Estimates, from a fitted model

# ML-estimated rigidity [gigapascals]; ML-estimated mean atomic volume [Å³ per atom]; ML-estimated thermal conductivity [W/(m K)]
FeNi₉Pr₂ 59, 14.16, 22.7
ZrF2 41.9, 13.06, 7.0
Cu0.5Co0.5 61, 11.46, 106
Ag₆V₆Y 45.4, 16.52, 11.8
Fe2Ge2O7 [Fd-3m] 101, 10.04, 8.8
As₂BaSi 23.0, 27.1, 2.74
CaF0.5Cl1.5 21.3, 20.9, 2.28
GaInIr 59, 17.55, 14.7